CuReSr in P$\bar{6}$m2 by ML-r²SCAN -> ρ × λ (best axis) 11.8 ×10⁻¹⁶ Ω m²
Au$_{2}$RuV in P4/mmm by ML-r²SCAN -> daylight transmission at 10 nm thickness 13.6 %
BeH$_{16}$C$_{4}$Se$_{2}$N$_{2}$Cl$_{4}$ in Cm by ML-r²SCAN+SOC -> r2SCAN E$_{g}$ w/ SOC 2.65 eV
AlGaCdS$_{4}$(0 0 1) slab in Cmcm by ML-r²SCAN -> average surface stress (f$_{xx}$ + f$_{yy}$)/2 (positive in tension) 0.21 N/m
CaNi2Al in R-3m by ML-r²SCAN -> reflectivity for light of wavelength 550 nm 52.1 %
C$_{19}$H$_{13}$ClAs$_{2}$ in P$\bar{1}$ by ML-r²SCAN+rVV10 shifted to the HSE06 gap -> optical constant n at 589 nm 2.00
TiMnO$_{4}$ in P2$_{1}$/c, for T = 300 K by ML-r²SCAN+U -> median τ of heat-carrying phonons 6.0 ps
Mg4NiPd2 in R-3m, neutral Pd vacancy, Pd-rich by ML-r²SCAN -> energy of formation with atoms fixed at their unrelaxed positions 1.71 eV